Read every value below as a machine-learned estimate of what the stated method would give, not as a calculation or measurement. Some random noise has been added.

The predicted pairing energy for neutral pair from neutral constituents (energy released on pairing) for a vacancy of Al next to Ni on Al's site in α-Al2O3 (R-3c), using ML-predicted HSE06, is about 1.7 eV.
Note that the ML-predicted HSE06 binding energy (separated minus paired, all defects neutral) for an added Co atom on top of the layer adjacent to an added Li atom on top of the layer in single-layer MoSe₂ is 1.7 eV.
For the pairing energy for neutral defects (> 0 is attractive) of Re on N's site next to interstitial O in Si2N2O (Cmc21), ML-predicted HSE06 yields 2.72 eV.
Density functional theory with ML-predicted HSE06 puts the pair binding energy (> 0 is attractive) for neutral pair from neutral constituents for In on Hf's site next to Ru on Hf's site in HfO2 (Pca21) at 1.0 eV.
With exchange and correlation described by ML-predicted HSE06, the complex binding energy for neutral pair from neutral constituents (positive if bound) for the (B_i + Cl_i) complex in aluminium arsenide (AlAs) is 2.51 eV.
The predicted association energy (neutral defects, energy cost of separating the pair) for an Y atom occupying a B lattice site neighboring an interstitial Pt atom (Y_B–Pt_i) in cubic boron arsenide, using ML-predicted HSE06, is about 1.5 eV.
Turning to a vacancy–barium defect pair (V_F–Ba_Ca) in cubic CaF₂, the ML-predicted HSE06 E_bind for neutral pair from neutral constituents (energy released on pairing) amounts to 0.0 eV.
Within ML-predicted HSE06, the E_bind (positive means attraction) for neutral defects for Te on O's site next to Ti on Al's site in theta-Al2O3 (C2/m) comes to about -0.1 eV.
